Rough figures, taken from calculations and perturbed at random

Task: estimate the approximate HSE06 result for the Ca_Hf-Si_Hf pair in monoclinic HfO2 (remark: the host may rearrange around Ca_Hf–Si_Hf(0); the host may rearrange around Ca_Hf(0)).
Answer: neutral-state association energy 1.48 eV

Task: estimate the approximate r2SCAN result for Cr in interstitial configuration in charge state +3 in monoclinic ZrO2 (unpaired electrons: 3).
Answer: migration barrier (along [1 0 1]) 2.61 eV

Task: estimate the approximate HSE06 result for the 1NN complex of a single Ti atom replacing Mg with a single Na atom replacing Mg in MgO in Fm-3m.
Answer: defect-pair binding energy for Na_Mg(-1) + Ti_Mg(0) → Na_Mg–Ti_Mg(-1) 0.27 eV

Q: What does approximate HSE06 give for a nearest-neighbor pair of Bi at a Si site and B substituting for Si in diamond cubic Si?
A: The binding energy when E_F lies at the valence band's top is 0.33 eV.

Q: What does approximate r2SCAN give for S_O + V_O complex in charge state +2 in ZnO (wurtzite)?
A: The migration energy (within the (0 0 1) plane) is 1.56 eV.

Task: estimate the approximate HSE06 result for a complex of a vacancy left by a missing Ga atom and a single Zn atom replacing Ga at nearest-neighbour separation in zinc-blende GaP in F-43m (remark: Zn_Ga–v_Ga(0) can rearrange into a lower defect; the host may rearrange around Zn_Ga–v_Ga(0); Zn_Ga–v_Ga(-1) can rearrange into a lower defect; the host may rearrange around Zn_Ga–v_Ga(-1); Zn_Ga–v_Ga can rearrange into a lower defect).
Answer: transition level below conduction band (0/-1) 1.56 eV

Task: estimate the approximate r2SCAN result for Mg migration by the vacancy mechanism in CaF2 in Fm-3m (fluorite-type, on Ca's site, paired with a vacancy of Ca, charge -2).
Answer: energy barrier for diffusion (excluding formation) (in all three dimensions) 2.22 eV

Q: What does approximate HSE06 give for a nearest-neighbor pair of Ti replacing a Ga atom and a S_O substitution in beta-Ga2O3 in C2/m?
A: The +3/+1 level relative to the VBM is 1.55 eV.

Q: What does approximate HSE06 give for the 1NN complex of a single P atom replacing Si with a single F atom replacing O in sinoite (Si2N2O) (remark: some electrons of F_O–P_Si(-4) may be the host's own; F_O–P_Si(-4) may not be converged; some electrons of P_Si(-3) may be the host's own)?
A: The binding energy with the Fermi level at the conduction band's bottom is 1.1 eV.

Task: estimate the approximate HSE06 result for Ni migration by the interstitial mechanism in La2O3 in P-3m1 (hexagonal, charge +2, unpaired electrons: 2) (remark: The lowest form's or the saddle's largest moves, in the smaller cell and then in HSE06, add up to over 0.8 Å, so HSE06's value is less sure).
Answer: migration barrier (within the (0 0 1) plane) 0.86 eV

Q: What does approximate HSE06 give for the Ti_Si substitutional defect with interstitial C as its nearest neighbour in 4H-SiC?
A: The energy lowering upon pairing, Ti_Si(0) + C_i(-1) → Ti_Si–C_i(-1) is 2.03 eV.

Task: estimate the approximate HSE06 result for a carbon atom occupying a boron site paired with silicon at a boron site in bulk hexagonal BN.
Answer: position of the 0/-1 level above the VBM 4.47 eV

Task: estimate the approximate HSE06 result for the Ga_Al-H_i pair in wurtzite AlN.
Answer: location of ε(+1/-1) above the valence band edge 2.84 eV

Q: What does approximate HSE06 give for N on O's site next to a vacancy of O in alpha-quartz SiO2 in P3221?
A: The complex binding energy, N_O(-1) + v_O(0) → N_O–v_O(-1) is 0.51 eV.

Task: estimate the approximate HSE06 result for a Cd atom occupying a Ga site beside As on the N site in wurtzite GaN in P63mc (remark: As_N–Cd_Ga can rearrange into a lower defect).
Answer: E_B (neutral) 1.09 eV

Q: What does approximate HSE06 give for a complex of Sr at a Hf site and Ta at a Hf site in HfZrO4 in Pc (an ordered alloy) (remark: some electrons of Sr_Hf–Ta_Hf(-5) may be the host's own; Sr_Hf–Ta_Hf(-5) may not be converged; some electrons of Ta_Hf(-3) may be the host's own)?
A: The defect-pair binding energy for Sr_Hf(-2) + Ta_Hf(-3) → Sr_Hf–Ta_Hf(-5) is -0.65 eV.